Approximate values from a learned model (not simulated directly):

With ML-r2SCAN, we obtain for Co21Ge5As14(10-12) surface in P63/mmc, hexagonal a surface energy per unit area of 1.40 J/m2.
Calculations on I on Se's site in RhPSe in P213 with ML-DD-RSH-CAM (remark: further charges may be stable) yield an E(+1/0) - E_VBM of 1.76 eV.
Calculations on CaHgTe6HCl5 in P-1 with ML-r2SCAN+rVV10 yield a K_0 of 17.4 GPa.
Calculations on PtGe15O32 in P1 with ML-r2SCAN yield a K_0 of 246 GPa.